We used a machine-learned model to estimate what the named method would give for every value below; these are not calculations or measurements. Some random noise has been added.

In the case of the nearest-neighbour configuration of the O interstitial and the As-on-Zr substitution in Hf0.5Zr0.5O2 in hafnia's polar orthorhombic form, with Hf and Zr in alternate (001) planes, the binding energy (drop in energy from two distant neutral defects to one neutral pair) from ML-predicted HSE06 is about 3.6 eV.
Method: ML-predicted HSE06; property: complex binding energy (sum of the two neutral formation energies minus that of the neutral pair); structure: one Ta atom in an interstitial position adjacent to one Re atom in place of a host Ti atom in TiO2 (P42/mnm); value: 2.2 eV.
The binding energy (cost of moving the two defects far apart, all species neutral) for a defect pair in ZnO (P63mc) with the La-on-Zn substitution next to one B atom in an interstitial position, according to ML-predicted HSE06, is about 0.0 eV.
Turning to Ni substituting for Hf with Zn substituting for Si as its nearest neighbour in HfSiO4 (I41/amd) (remark: all defects neutral), the ML-predicted HSE06 defect-pair binding energy amounts to 1.55 eV.
Q: What is the ML-predicted HSE06 pair binding strength (energy by which the neutral pair lies below its separate neutral constituents) for a complex of the Al vacancy and one Ti atom in place of a host Al atom at nearest-neighbour separation in rhombohedral LaAlO3? A: 4.3 eV.
Next is the 1NN complex of the Si-on-O substitution with the Zn_Zr substitutional defect in ZrO2 (P21/c), where ML-predicted HSE06 puts the pair stabilization energy (energy saved by combining two neutral defects into a neutral complex) at 4.2 eV.
System: the Al interstitial next to Ag occupying one B site in zinc-blende BAs; functional: ML-predicted HSE06; pair stabilization energy (energy saved by combining two neutral defects into a neutral complex): 2.5 eV.
The short answer is that the ML-predicted HSE06 pair dissociation energy (energy needed to split the neutral pair into isolated neutral defects) for a complex of C on the O sublattice and S substituting for O at nearest-neighbour separation in wurtzite ZnO is 0.2 eV.
Within ML-predicted HSE06, the neutral binding energy (referenced to the two isolated neutral defects, positive if pairing is favoured) for the C-on-As substitution as a nearest neighbour of Cu on the In sublattice in In0.5Ga0.5As, with In and Ga in alternate (001) planes (the real alloy is mostly random) comes to about -0.36 eV.
Next is the vanadium-on-Te substitution and an added Li atom on top of the layer on neighbouring sites in monolayer MoTe2, where ML-predicted HSE06 puts the neutral-pair binding energy (positive when the pair is more stable than its separate neutral parts) at 1.8 eV.
For the La-on-Ca substitution adjacent to the Ca monovacancy in fluorite CaF2, ML-predicted HSE06 gives the pair binding energy (energy of the isolated neutral defects minus that of the neutral pair) as 6.6 eV.
For reference, the ML-predicted HSE06 pair binding energy (energy of the isolated neutral defects minus that of the neutral pair) for Au at a site normally held by W with the Mn_i defect as its nearest neighbour in bulk 2H-WSe2 is about 2.5 eV.
Next is one Mo atom in an interstitial position with an extra Hf atom between lattice sites as its nearest neighbour in Ga2O3, where ML-predicted HSE06 puts the pair stabilization energy (energy saved by combining two neutral defects into a neutral complex) at -0.4 eV.
Using ML-predicted HSE06, we find that the binding energy (cost of moving the two defects far apart, all species neutral) for the nearest-neighbour configuration of a single Pd interstitial and Ta at an interstitial site in rutile GeO2 is 1.9 eV.
The ML-predicted HSE06 binding energy (cost of moving the two defects far apart, all species neutral) for the nearest-neighbour configuration of the H interstitial and Sc at an interstitial site in InGaZnO4 is 0.5 eV.
ML-predicted HSE06 | a complex of one Ru atom in an interstitial position and a single P atom replacing O at nearest-neighbour separation in hexagonal La2O3 | binding energy (cost of moving the two defects far apart, all species neutral) | about 3.3 eV
[ML-predicted HSE06] The defect-pair binding energy for the 1NN complex of a single vanadium interstitial with Li at an interstitial site in zircon, ZrSiO4 (remark: all defects neutral) is about 0.42 eV.
